Machine-learning estimates, not calculations

Fm-3m CdF2(110) on F-43m ScPdSb(110) | ML-predicted r2SCAN+rVV10 | interfacial work of separation 1.73 J m⁻²
P42/mnm SnO2(100) on P21/m V2O5(001) | ML-predicted r2SCAN+rVV10 | interfacial work of separation 0.22 J m⁻²
Sr₂TiO₄(001) [I4/mmm]/YN(100) [Fm3̄m] | ML-predicted r2SCAN+rVV10 | interfacial work of separation 0.64 J m⁻²
Ta(110) [Im3̄m]/SnS₂(0001) [P3̄m1] | ML-predicted r2SCAN+rVV10 (remark: this method failed a lab check: work of separation) | interfacial work of separation 3.69 J m⁻²